ZnAl$_{2}$Te$_{4}$ in P2, No. 3
functional: ML-HSE06 hybrid DFT
predicted E$_{g}$: 2.27 eV

YLaIn$_{2}$O$_{6}$ in R3, No. 146
functional: ML-HSE06 hybrid DFT
predicted E$_{g}$: 4.15 eV

Na$_{2}$SrP$_{4}$O$_{12}$ in P4/nbm, No. 125
functional: ML-PBE0
predicted E$_{g}$: 8.13 eV

KGaTe$_{2}$ in P$\bar{6}$, No. 174
functional: ML-HSE06 hybrid DFT
predicted E$_{g}$: 1.62 eV

Rb$_{2}$BaPuO$_{5}$ in Immm, No. 71
functional: ML-HSE06 hybrid DFT
predicted E$_{g}$: 2.75 eV

CsAuSnS3 in C2/m
functional: ML-HSE06 hybrid DFT
predicted E$_{g}$: 2.53 eV

La$_{3}$NbO$_{7}$ in Pnma, No. 62
functional: ML-HSE06 hybrid DFT
predicted E$_{g}$: 4.57 eV

Ag$_{2}$CdSnS$_{4}$ in I$\bar{4}$2m, No. 121
functional: ML-DD-r²SCANH with spin-orbit coupling
predicted E$_{g}$: 1.48 eV

Bi$_{2}$Pd$_{3}$O$_{8}$ in C2/m, No. 12
functional: ML-HSE06 hybrid DFT
predicted E$_{g}$: 1.11 eV

SrCoSi$_{3}$ in I4mm, No. 107
functional: ML-HSE06 hybrid DFT
predicted E$_{g}$: 0.00 eV

InTe$_{6}$W$_{4}$Se$_{2}$ in P$\bar{1}$, No. 2
functional: ML-HSE06+D3
predicted E$_{g}$: 0.61 eV

NaMgSb in F$\bar{4}$3m, No. 216
functional: ML-evGW0
predicted E$_{g}$: 2.18 eV

Ga$_{2}$BiAuO$_{6}$ in P$\bar{1}$, No. 2
functional: ML-HSE06 hybrid DFT
predicted E$_{g}$: 2.49 eV

MnSi2B12 in R3m
functional: ML-HSE06 hybrid DFT
predicted E$_{g}$: 1.27 eV

K2Zn3Se4 in P-4m2
functional: ML-HSE06 hybrid DFT
predicted E$_{g}$: 2.49 eV

ZnB4O7 in No. 199
functional: ML-DD-RSH-CAM with spin-orbit coupling
predicted E$_{g}$: 9.89 eV